Estimates, from a fitted model

# ML-estimated static dielectric constant; ML-estimated enthalpy of formation from the elements [eV/atom]; ML-estimated Debye temperature [kelvin]; ML-estimated Young's modulus [gigapascals]; ML-estimated band gap [electronvolts]
Ba4SrSb4O15 = 17.6 -2.48 408 160 3.88
AgBiTeSO8 = 19.4 -1.20 289 77 2.69
Ba2SmNbS6 = 39.6 -1.97 259 73 1.46
Li6La3NdO9 = 24.1 -2.98 452 140 5.18
CeRuIrO6 = 24.4 -1.85 373 160 0.35
SrCr3S8 = 13.8 -0.96 329 79 0.92
CdCl = 12.8 -0.98 160 26 3.54
Zn2B2O5 = 7.2 -2.33 488 120 4.37